Estimated by a model fitted to DFT

When ZnSiAs₂(110) on top of SrN₂O₆(110) is calculated with ML-estimated r²SCAN+rVV10, the work of separation is 0.32 J/m².
We ran ML-estimated r²SCAN+rVV10 on Pt(100) on top of BP(100) (remark: this method failed a lab check: work of separation) and found that its work of separation is 4.72 J/m².
We ran ML-estimated r²SCAN+rVV10 on BaS(100) on top of LiBr(100) and found that its work of separation is 0.33 J/m².
When P63/mcm Y5Si3(0001) on Pm-3m YZn(111) is calculated with ML-estimated r²SCAN+rVV10, the work of separation is 2.52 J/m².
When ScSe(100) on top of Rb₃AuO(100) is calculated with ML-estimated r²SCAN+rVV10 (remark: this method failed a lab check: work of separation), the work of separation is 0.52 J/m².
When P21212 Pd7Se4(100) on Cmcm MgTi2O5(110) is calculated with ML-estimated r²SCAN+rVV10 (remark: this method failed a lab check: work of separation), the work of separation is 0.97 J/m².
When Cr(110) on LaGaO3(010) (orthorhombic perovskite structure) is calculated with ML-estimated r²SCAN+rVV10 (remark: this method failed a lab check: a work of adhesion's change between two substrates), the work of separation is 2.99 J/m².
When CaO(100) on top of KF(100) is calculated with ML-estimated r²SCAN+rVV10, the work of separation is 0.32 J/m².
When CuS(0001) on top of PtIn₂(111) is calculated with ML-estimated r²SCAN+rVV10, the work of separation is 1.26 J/m².
When ScGe(010) on top of Ru₂Si(010) is calculated with ML-estimated r²SCAN+rVV10, the work of separation is 3.09 J/m².
When TaC(100) on top of Cu(111) is calculated with ML-estimated r²SCAN+rVV10, the work of separation is 2.4 J/m².
We ran ML-estimated r²SCAN+rVV10 on Pm-3m ThRh3(100) on P63/mmc AuSn(10-11) and found that its work of separation is 3.52 J/m².
When Pd(111) on top of LaRh₂(111) is calculated with ML-estimated r²SCAN+rVV10, the work of separation is 3.5 J/m².
We ran ML-estimated r²SCAN+rVV10 on R-3m NiCl2(0001) on Pnma SrHfO3(010) and found that its work of separation is 0.48 J/m².
When TiSe(101̄0) on top of Lu₂Ti₂O₇(110) is calculated with ML-estimated r²SCAN+rVV10 (remark: this method failed a lab check: work of separation), the work of separation is 0.84 J/m².
We ran ML-estimated r²SCAN+rVV10 on VN(100) on top of LaRh₂(100) and found that its work of separation is 2.38 J/m².